ML estimates for known or invented materials (not first-principles results)

Task: estimate the ML-r2SCAN result for BaCa2MoN4 [No. 31].
Answer: second-order elastic constant C33 100 GPa

Q: What does ML-r2SCAN give for ScPt2Ga2 [No. 11]?
A: The second-order elastic constant C33 is 215 GPa.

Q: What does ML-r2SCAN give for Ba3Pa3Ga2B10 [No. 31]?
A: The second-order elastic constant C33 is 124 GPa.

Task: estimate the ML-r2SCAN result for Ir2InGa2 [P4/mbm].
Answer: second-order elastic constant C33 283 GPa

Q: What does ML-r2SCAN give for La3Pt3Si7 [No. 38]?
A: The second-order elastic constant C33 is 205 GPa.

Task: estimate the ML-r2SCAN result for Ba6Sr2Ga6Ag6Pt [No. 8].
Answer: second-order elastic constant C33 50 GPa

Task: estimate the ML-r2SCAN result for CoCr4S8 [No. 164].
Answer: second-order elastic constant C33 110 GPa

Q: What does ML-r2SCAN give for NaLuSiO4 [No. 62]?
A: The second-order elastic constant C33 is 201 GPa.

Q: What does ML-r2SCAN give for Mg4Pt2AuAl [No. 187]?
A: The second-order elastic constant C33 is 146 GPa.

Q: What does ML-r2SCAN give for CsPd4As2 [No. 65]?
A: The second-order elastic constant C33 is 79 GPa.

Q: What does ML-r2SCAN give for Hf6CoGe [No. 139]?
A: The second-order elastic constant C33 is 171 GPa.

Task: estimate the ML-r2SCAN result for LuZn2 [No. 139].
Answer: second-order elastic constant C33 127 GPa

Q: What does ML-r2SCAN give for Y7Ta2Ga43Ni7 [No. 174]?
A: The second-order elastic constant C33 is 168 GPa.

Task: estimate the ML-r²SCAN+rVV10 result for C7H5LaO7S [No. 2].
Answer: second-order elastic constant C33 77 GPa

Task: estimate the ML-r2SCAN result for Hf4GaC2As [P-6m2].
Answer: second-order elastic constant C33 296 GPa

Q: What does ML-r2SCAN give for Ca2Y3Cd2Sn3Pd3S13 [Cmcm]?
A: The second-order elastic constant C33 is 111 GPa.

Task: estimate the ML-r2SCAN result for Hf3Mn3Zn2Si [No. 189].
Answer: second-order elastic constant C33 175 GPa

Task: estimate the ML-r2SCAN result for CaMg3Ge4O12 [No. 5].
Answer: second-order elastic constant C33 215 GPa

Q: What does ML-r2SCAN give for CaLa6Al2Pt9 [No. 115]?
A: The second-order elastic constant C33 is 135 GPa.

Q: What does ML-r2SCAN give for SrPtZn2Al [No. 44]?
A: The second-order elastic constant C33 is 105 GPa.

Task: estimate the ML-r2SCAN result for Sc2Ni3Ge3 [No. 47].
Answer: second-order elastic constant C33 216 GPa

Q: What does ML-r2SCAN give for CrNiTeCl2 [Cmcm]?
A: The second-order elastic constant C33 is 71 GPa.

Q: What does ML-r²SCAN+U give for YCu(PO4)2 [No. 5]?
A: The second-order elastic constant C33 is 135 GPa.

Task: estimate the ML-r2SCAN result for K3Li2AlO4 [No. 14].
Answer: second-order elastic constant C33 94 GPa

Task: estimate the ML-r2SCAN result for ordered Ge0.2Si0.8 [No. 8].
Answer: second-order elastic constant C33 174 GPa

Q: What does ML-r2SCAN give for Ni8InGa2 [C2/m]?
A: The second-order elastic constant C33 is 289 GPa.

Task: estimate the ML-r²SCAN+rVV10 result for ScCr [No. 166].
Answer: second-order elastic constant C33 121 GPa

Q: What does ML-r2SCAN give for TiPt6Al [No. 191]?
A: The second-order elastic constant C33 is 365 GPa.

Q: What does ML-r²SCAN+rVV10 give for Ra5CaTe2Se5S [No. 160]?
A: The second-order elastic constant C33 is 62 GPa.

Q: What does ML-r2SCAN give for Mg2NiIr3Sn4 [No. 115]?
A: The second-order elastic constant C33 is 170 GPa.

Q: What does ML-r2SCAN give for LaY3Zr8Si16 [Immm]?
A: The second-order elastic constant C33 is 221 GPa.

Task: estimate the ML-r2SCAN result for La2Au4Zn5 [No. 69].
Answer: second-order elastic constant C33 153 GPa